amorphous Zn33Sn30Mg24Ga13 oxide was studied in ML-r²SCAN+rVV10 (remark: a learned potential made the glass), where its mean coordination of the cations equals 4.95.

the rubidium copper nickel fluoride RbCuNiF5 (#74) was studied in ML-r²SCAN, where its CB1–CB2 separation within the CBM spin channel equals 1.00 eV.